Estimates, from a fitted model

# ML-estimated atomic volume [Å³]; ML-estimated formation enthalpy [eV/atom]; ML-estimated thermal conductivity k [W/(m K)]; ML-estimated thermal expansion coefficient [10⁻⁶/K]
Ba₂AsH₇PbO₉ 12.35 -1.59 0.9 20
Sr₂TiS₃F₂ 19.42 -2.76 1.6 17
Ba₇Sc₆Al₂Se₁₉ 27.2 -2.02 0.78 14
La3Si4Ni29B10 11.14 -0.45 15 11
BaV₄Bi₄O₁₉ 14.76 -2.06 1.5 10
InSi₃PH₁₂ 13.45 0.03 1.9 26
Lu4Si6Fe7 14.98 -0.59 8 11
ZnH8V4I2O2 13.30 -0.70 2.0 18
MnCo0.01Ni0.99O3 9.40 -1.69 8 9
SrCrH₄NF₆ 10.65 -2.27 1.1 21
NaCaInTe₂Se 30.4 -1.15 0.75 19
Ce0.96Nb0.04Cu1.11As2 19.88 -0.90 4.1 14
Si₃TeRh₂O₁₂ 11.31 -2.03 6.9 4.8
CaMn₄Pb₃O₁₂ (Im-3) 11.65 -1.87 1.8 10
Y₂Pb₂O₇ 13.57 -2.36 1.8 10
NaCSO 16.85 -1.08 1.9 27